Estimated by a model fitted to DFT

When As on O's site next to Ge on Al's site in α-Al2O3 (space group R-3c) is calculated with ML-predicted HSE06 hybrid DFT, the binding energy (energy cost of separating the pair) for neutral pair from neutral constituents is 3.91 eV.

When a Mn interstitial defect adjacent to a Mn interstitial defect in diamond cubic Si is calculated with surrogate HSE06 hybrid DFT, the binding energy (energy cost of separating the pair) for Fermi energy at the valence band edge is -0.04 eV.